Estimated by a model fitted to DFT

When tetragonal Nb3B2(110) on top of hexagonal MoSe2(0001) is calculated with ML-estimated r2SCAN+rVV10 (remark: this method failed a lab check: work of separation), the ideal work of separation (W_sep) is 1.6 J/m2.

When tetragonal CoSn2(101) on top of rhombohedral NdAlO3(11-20) is calculated with ML-estimated r2SCAN+rVV10 (remark: this method failed a lab check: work of separation), the ideal work of separation (W_sep) is 0.7 J/m2.

When Pm-3m TiIr3(111) on Pm-3m LaZn(110) is calculated with ML-estimated r2SCAN+rVV10, the ideal work of separation (W_sep) is 3.5 J/m2.

When face-centered cubic Ac(110) on top of body-centered cubic Mo(110) is calculated with ML-estimated r2SCAN+rVV10, the ideal work of separation (W_sep) is 2.5 J/m2.

We ran ML-estimated r2SCAN+rVV10 on Fm-3m ZrN(100) on P213 RhSi(100) and found that its ideal work of separation (W_sep) is 2.6 J/m2.

We ran ML-estimated r2SCAN+rVV10 on Fm-3m Au(100) on Pnma SrHfO3(101) (remark: this method failed a lab check: work of separation) and found that its ideal work of separation (W_sep) is 1.1 J/m2.

When D0a Cu3Al(100) on top of trigonal SiO2(01-11) is calculated with ML-estimated r2SCAN+rVV10 (remark: this method failed a lab check: work of separation), the ideal work of separation (W_sep) is 1.4 J/m2.

We ran ML-estimated r2SCAN+rVV10 on P42/mnm TaO2(100) on C2/m Ni3Sn4(001) and found that its ideal work of separation (W_sep) is 0.8 J/m2.